Properties predicted by machine learning (not calculations):

We ran ML-r2SCAN+rVV10 on C4H10GaO2PSe2 (P1, #1) and found that its hole mass is 4.3 m_e.